At the ML-DFT (r2SCAN) level, hexagonal SrLa₃MgTi₃Ge₁₁ (space group P6₃/mmc, No. 194) shows a G-modulus of 57 GPa.
According to an ML model of a dielectric-dependent hybrid + SOC, a BiAlO₃/Ag₀.₅K₀.₅NbO₃ heterostructure (substrate: LaAlO₃(001)) (remark: this method failed a lab check) has an electron barrier from BiAlO₃ into K₀.₅Ag₀.₅NbO₃ of -0.65 eV.